Approximate values from a learned model for real and hypothetical materials (not calculations)

ML-r²SCAN + SOC gives CaLu2ZrTe6 [Fdd2, no. 43] a r2SCAN gap with the coupling of 0.5 eV.
ML-r²SCAN + SOC predicts that K2NaInH6 [Fm-3m, no. 225] has a r2SCAN gap with the coupling of 2.0 eV.
ML-r²SCAN + SOC gives LiSrBS3 [Pnma] a r2SCAN gap with the coupling of 2.8 eV.
ML-r²SCAN + SOC gives Ag3Au5S4 [R-3m, no. 166] a r2SCAN gap with the coupling of 1.3 eV.
ML-r²SCAN + SOC gives WMo3Se2S6 [P-6m2] a r2SCAN gap with the coupling of 0.6 eV.
ML-r²SCAN + SOC predicts that Ga3AsSe3 [Pmn2_1, no. 31] has a r2SCAN gap with the coupling of 0.9 eV.
ML-r²SCAN + SOC predicts that BeZr2O2(PO4)2 [P-1, no. 2] has a r2SCAN gap with the coupling of 4.9 eV.
ML-r²SCAN + SOC gives cubic antiperovskite Li3OI a r2SCAN gap with the coupling of 4.7 eV.
ML-r²SCAN + SOC predicts that Cd2PdO4 [P4_122, no. 91] has a r2SCAN gap with the coupling of 1.2 eV.
ML-r²SCAN + SOC predicts that C16H16FSr3O4 [P2_1/m, no. 11] has a r2SCAN gap with the coupling of 1.8 eV.
ML-r²SCAN + SOC predicts that Rb4GeSiSe6 [Cm] has a r2SCAN gap with the coupling of 2.0 eV.
ML-r²SCAN + SOC gives MgMn2Sb4O6F6 [R-3m] a r2SCAN gap with the coupling of 2.2 eV.